Machine-learning estimates, not calculations

[ML-estimated HSE06] beta-Ga2O3, Be–K complex (BeGa–KGa): binding energy (positive means attraction) for (Be_Ga–K_Ga)²⁻ formed from Be_Ga⁻ + K_Ga⁻ = 0.68 eV
[ML-estimated HSE06] ferroelectric orthorhombic HfO2, Li–Ti complex (LiHf–TiHf): binding energy (positive means attraction) for (Li_Hf–Ti_Hf)⁴⁻ formed from Li_Hf³⁻ + Ti_Hf⁻ = -0.32 eV
[ML-estimated HSE06] 4H-CSi, Ru–Sc complex (RuC–ScSi): binding energy (positive means attraction) for (Ru_C–Sc_Si)²⁺ formed from Ru_C³⁺ + Sc_Si⁻ = 2.22 eV
[estimated HSE06] diamond cubic Si (space group Fd-3m), interstitial Na next to interstitial Ni: binding energy (positive means attraction) for (Na_i–Ni_i)⁺ formed from Na_i⁺ + Ni_i⁰ = 0.06 eV
[ML-estimated HSE06] α-quartz O2Si (space group P3221, #154), Ge–Na complex (GeSi–NaSi): binding energy (positive means attraction) for (Ge_Si–Na_Si)⁰ formed from Ge_Si⁰ + Na_Si⁰ = 0.54 eV
[ML-HSE06] HfZrO4 (space group Pc), N on O's site next to interstitial F, an ordered alloy: binding energy (positive means attraction) for (N_O–F_i)⁴⁺ formed from N_O⁴⁺ + F_i⁰ = 1.99 eV
[ML-estimated HSE06] α-Al2O3 (space group R-3c, #167), Re–Co complex (Re_Al–Co_i): binding energy (positive means attraction) for (Re_Al–Co_i)⁰ formed from Re_Al⁻ + Co_i⁺ = 1.65 eV